Crystal	Space group	Method	Abbe number V_d
Fr6SnCl8	#148	ML-r²SCAN+rVV10 shifted to the HSE06 gap	28.0
CaMo2S5(SeS3)2	#2	ML-r²SCAN+rVV10 shifted to the HSE06 gap	8.0
SrB4Ti4S15	#36	ML-r²SCAN shifted to the HSE06 gap with spin–orbit coupling	7.2
Sr3GeO4	#31	ML-r²SCAN shifted to the HSE06 gap	18.7